Estimates, from a fitted model

Columns: ML-estimated volume per atom [Å³]; ML-estimated incompressibility [GPa]; ML-estimated characteristic Debye temperature [kelvin]; ML-estimated total thermal conductivity [W m⁻¹ K⁻¹]
La₀.₂₅Ce₀.₇₅Ni₂, 16.17 110 230 5.5
CdSiAuO₄F (C2/c), 13.04 90 310 2.67
V₀.₀₂W₀.₉₈Se₂, 20.2 50 230 24.8
Mg₄KP₆O₄N₁₃, 12.16 110 660 6.6
KV₂Se₂ (I4/mmm), 21.5 40 230 2.74
Ce₂Cs₃C₄O₁₂F, 15.84 46 290 1.41
Ti₁₄Ag₉O₃₅ (P2/c), 11.91 140 390 2.31
H₆AsRu₆BrO₃, 11.21 100 340 5.1